KAgTeS$_3$ in P2$_1$/c, neutral vacant sulfur site, S-rich chemical potentials
functional: ML-r2SCAN+rVV10
E$_{form}$: 1.06 eV

indium telluride In$_2$Te in Cmcm, neutral vacant tellurium site, Te-rich chemical potentials
functional: ML-r2SCAN+rVV10
E$_{form}$: 1.68 eV

CsNaTeOF$_6$ in Cmc2$_1$, neutral vacant sodium site, Na-rich chemical potentials
functional: ML-r2SCAN
E$_{form}$: 6.48 eV

Ti-In-Al compound Ti$_5$InAl$_4$ in P4/mmm, neutral vacant titanium site, Ti-rich chemical potentials
functional: ML-r2SCAN
E$_{form}$: 1.85 eV

magnesium selenide in Fm$\bar{3}$m, neutral vacant selenium site, Se-rich chemical potentials
functional: ML-r2SCAN
E$_{form}$: 4.34 eV

SrCaMn$_7$Ga$_6$Co in R$\bar{3}$m, neutral vacant calcium site, Ca-rich chemical potentials
functional: ML-r2SCAN
E$_{form}$: 2.59 eV

Bi-Ni compound BiNi$_2$ in P6$_3$/mmc, neutral vacant nickel site, Ni-rich chemical potentials
functional: ML-r2SCAN
E$_{form}$: -0.19 eV

Al$_2$SeS$_2$ in I4$_1$md, neutral vacant aluminum site, Al-rich chemical potentials
functional: ML-r2SCAN+rVV10
E$_{form}$: 5.07 eV

calcium ruthenium oxide CaRu$_2$O$_4$ in I4$_1$/amd, neutral vacant oxygen site, O-rich chemical potentials
functional: ML-r2SCAN
E$_{form}$: 3.68 eV

Li$_2$CuSbSe$_4$ in C2, neutral vacant copper site, Cu-rich chemical potentials
functional: ML-r2SCAN+rVV10
E$_{form}$: 0.95 eV

aluminum monoselenide in P1, neutral vacant selenium site, Se-rich chemical potentials
functional: ML-r2SCAN+rVV10
E$_{form}$: 3.40 eV

hafnium tritelluride in P2$_1$/m, neutral vacant tellurium site, Te-rich chemical potentials
functional: ML-r2SCAN+rVV10
E$_{form}$: 0.57 eV

titanium antimonide Ti$_{13}$Sb$_3$ in Pmm2, neutral vacant titanium site, Ti-rich chemical potentials
functional: ML-r2SCAN
E$_{form}$: 0.83 eV

Ge$_6$S$_7$ in P2$_1$/m, neutral vacant germanium site, Ge-rich chemical potentials
functional: ML-r2SCAN
E$_{form}$: 0.84 eV

strontium barium gallium oxide Sr$_3$Ba$_5$Ga$_8$O$_{24}$ in Pm$\bar{3}$m, neutral vacant oxygen site, O-rich chemical potentials
functional: ML-r2SCAN
E$_{form}$: -0.47 eV

Rh-Mn compound Rh$_2$Mn in Pnma, neutral vacant manganese site, Mn-rich chemical potentials
functional: ML-r2SCAN
E$_{form}$: 2.64 eV

InPBO$_3$N in P3, neutral vacant nitrogen site, N-rich chemical potentials
functional: ML-r2SCAN
E$_{form}$: 7.54 eV

LaHf$_2$ScSe$_3$S$_3$ in Amm2, neutral vacant selenium site, Se-rich chemical potentials
functional: ML-r2SCAN+rVV10
E$_{form}$: 4.19 eV

Be2SSiAs4 in I-4, neutral As vacancy, As-rich
functional: ML-r2SCAN
E$_{form}$: 2.61 eV

Mg3ZnO4 in Cm, neutral O vacancy, O-rich
functional: ML-r2SCAN
E$_{form}$: 5.31 eV

Cs$_2$BiP$_3$Se$_9$ in P2$_1$, neutral vacant selenium site, Se-rich chemical potentials
functional: ML-r2SCAN+rVV10
E$_{form}$: 0.79 eV

indium oxyfluoride in Fddd, neutral vacant fluorine site, F-rich chemical potentials
functional: ML-r2SCAN
E$_{form}$: 4.38 eV

aluminum telluride AlTe$_7$ in P6$_3$mc, neutral vacant tellurium site, Te-rich chemical potentials
functional: ML-r2SCAN
E$_{form}$: 0.20 eV

manganese cobalt silicide MnCoSi in Pnma, neutral vacant cobalt site, Co-rich chemical potentials
functional: ML-r2SCAN
E$_{form}$: 1.74 eV

SrCa$_2$TiFe$_2$O$_9$ in F$\bar{4}$3m, neutral vacant iron site, Fe-rich chemical potentials
functional: ML-r2SCAN+U
E$_{form}$: 6.42 eV

aluminum niobium molybdenum oxide AlNbMoO$_7$ in P1, neutral vacant oxygen site, O-rich chemical potentials
functional: ML-r2SCAN
E$_{form}$: 3.57 eV

aluminum zinc oxide Al$_3$ZnO$_7$ in Cmcm, neutral vacant oxygen site, O-rich chemical potentials
functional: ML-r2SCAN
E$_{form}$: -0.36 eV

cobalt copper aluminum germanide Co$_{21}$Cu$_6$Al$_{25}$Ge$_2$ in R$\bar{3}$m, neutral vacant cobalt site, Co-rich chemical potentials
functional: ML-r2SCAN
E$_{form}$: 0.25 eV

Rb2TlGaS4 in I-42m, neutral S vacancy, S-rich
functional: ML-r2SCAN
E$_{form}$: 1.53 eV

tin vanadium oxide SnV$_2$O$_7$ in Pa$\bar{3}$, neutral vacant vanadium site, V-rich chemical potentials
functional: ML-r2SCAN
E$_{form}$: 12.33 eV

niobium platinum silicide NbPtSi in P$\bar{6}$2m, neutral vacant platinum site, Pt-rich chemical potentials
functional: ML-r2SCAN
E$_{form}$: 1.74 eV

Sc-Pd-Cd compound ScPd$_4$Cd$_3$ in I4/mmm, neutral vacant scandium site, Sc-rich chemical potentials
functional: ML-r2SCAN
E$_{form}$: 3.16 eV